Estimates, from a fitted model

# ML-estimated high-frequency dielectric constant; ML-estimated enthalpy of formation [eV/at.]; ML-estimated characteristic Debye temperature [kelvin]; ML-estimated shear modulus [GPa]
Li2CeSb2 = 12.6 -0.94 248 26.8
As0.4Sm0.6VO4 = 4.00 -2.71 428 45.0
LuFe2F9 = 2.23 -3.13 324 27.6
CoClO3 = 3.13 -0.54 344 24.0
NdCaAsO = 7.4 -2.48 326 44.3
Rb2MgO2 = 2.83 -1.97 275 18.5
BSbMoP2 = 15.4 -0.35 425 75
PrZr6N9 = 9.0 -1.79 557 118
Cd0.9Zn0.1As2 = 11.1 -0.10 219 21.6
GdCl3O12 [P6_3/m] = 2.70 -0.73 290 15.3
Pb0.3Sn0.7Se = 27.8 -0.45 196 24.9
Rb5NdBr8 = 2.64 -2.12 132 6.6
BaBe2Sb2 = 11.5 -0.49 279 33.2
KAlAgBS4 = 4.45 -0.95 251 14.9
Al0.87In0.13N = 4.40 -1.42 788 112
TiTeO = 10.6 -1.96 253 25.4
Yb0.7La0.3F3 = 2.38 -4.25 348 43.4
AgCl0.8Br0.2 = 4.18 -0.62 153 8.1
TcF4 = 2.78 -2.28 291 19.4
Al0.9In0.1N = 4.34 -1.47 820 115
Cr2TeF12 = 2.28 -2.45 295 18.3
Ge3(SbO3)4 = 3.83 -1.70 336 33.3
AlGa2N3 [P6_3mc] = 4.73 -1.04 695 120
In2CoSe4 = 7.4 -0.56 194 17.3